Estimates, from a fitted model

For each compound: ML-estimated band-gap energy [eV]; ML-estimated shear modulus G [GPa]; ML-estimated static dielectric constant
Cd0.88Be1.12Ge, 0.56, 44.2, 21.1
Bi1.8Cu0.3Se2.7, 0.65, 17.4, 54
Eu2SiS3.76O0.24, 2.15, 24.4, 10.5
DyBa2K5Te6, 2.34, 10.7, 9.2
Pb0.31Sn0.69Te, 0.08, 23.3, 349
SrAs2, 0.90, 24.1, 18.3
MgGeO2, 3.38, 42.1, 9.4
Y3O4Cl, 5.81, 47.4, 11.2
YAg3Te3, 0.63, 16.7, 16.8
Tm2BaS4, 2.87, 35.1, 13.3
tellurium(II) bromide, 1.91, 7.5, 10.4
Cs2S3Si, 3.86, 6.9, 6.9
Cd0.5Sr0.77S0.5Se0.23, 2.11, 25.3, 14.9
HfO7I2, 4.37, 23.1, 13.1
BiI0.29Br0.71O [P4/nmm], 1.99, 21.8, 40.5
In3.96Ga0.04GeS4, 1.90, 19.2, 14.9
H2BeGeO4, 5.99, 40.2, 5.4
InP0.6Sb0.4, 0.60, 28.0, 15.0
Sm0.08Ho0.92FeO3, 2.07, 85, 27.2
Ni0.7Ca0.3S, 0.79, 38.4, 13.7
GaLiGe2S6, 3.33, 18.4, 8.4
RbAlS1.2Se0.8, 3.65, 10.4, 7.4
OP0.4S0.6 [P63/mmc], 4.34, 9.6, 4.94
K3Hf3AgSe8, 1.56, 19.2, 23.8
CrPrAsS4, 1.36, 30.0, 16.8
SmLi9N4, 2.35, 46.8, 13.6
C8Li5NiO5, 3.09, 23.8, 6.1
Ge0.3876Ti0.5814Ga0.026Mo0.005O2, 3.36, 80, 37.1
As0.6Ba2S5Sb1.4, 1.80, 16.9, 19.3
Hg3TlAs2Br3, 1.74, 10.8, 20.0
Tm2Te4.5Se0.5O13, 3.78, 28.8, 17.8
Ba2Sb0.32As1.68S5, 2.05, 16.2, 14.2